Machine-learning estimates for real and hypothetical materials (not calculations)

ML-DFT-r2SCAN gives tetragonal Zr4FeBa3 (P4/mmm) an Im ε_inter at ħω = 0.5 eV of 50.

ML-DFT-r2SCAN gives tetragonal HfY2Rh3 (P4/mmm) an Im ε_inter at ħω = 0.5 eV of 64.

ML-DFT-r2SCAN predicts that LaNiPt2 (R-3m) has an Im ε_inter at ħω = 0.5 eV of 65.

ML-DFT-r2SCAN predicts that tetragonal NiRh4Ir4 (I4/mmm) has an Im ε_inter at ħω = 0.5 eV of 244.

ML-DFT-r2SCAN gives Mg5Cu4Ru (P4/mmm) an Im ε_inter at ħω = 0.5 eV of 91.

ML-DFT-r2SCAN gives CaLaRh2P2 (P-3m1) an Im ε_inter at ħω = 0.5 eV of 28.

ML-DFT-r2SCAN gives monoclinic Zn3Ga2Ag4 (C2/m) an Im ε_inter at ħω = 0.5 eV of 99.

ML-DFT-r2SCAN gives tetragonal Y3Fe2Ag (P4/mmm) an Im ε_inter at ħω = 0.5 eV of 54.